Surrogate-model predictions for possibly hypothetical materials (not first-principles results)

orthorhombic GeSrTe4Tl2 [Pmn21] | ML-r2SCAN + spin-orbit coupling | r2SCAN+SOC band gap: 0.54 eV
cubic F6In2Si [Fm-3m] | ML-r2SCAN + spin-orbit coupling | r2SCAN+SOC band gap: 4.18 eV
rhombohedral Cd3I8Mg [R32] | ML-r2SCAN + spin-orbit coupling | r2SCAN+SOC band gap: 2.54 eV
Ca3Ta2O8 [P-421m] | ML-r2SCAN + spin-orbit coupling | r2SCAN+SOC band gap: 4.05 eV